Learned estimates of DFT results for materials that may not exist

A neutral O vacancy in NaCaO(OH) (Cmcm) (O-rich) was studied in ML-r2SCAN, where its defect formation energy equals 4.00 eV.